Values estimated by a neural network (not simulated directly)

According to an ML model of the study of a defect (r2SCAN+rVV10, against HSE06's band edges), Zn on Sn's site in HfSnO3 (space group P21/c) (remark: further charges may be stable) has a defect's formation energy in mid-gap, under the growth that favours it of 1.1 eV.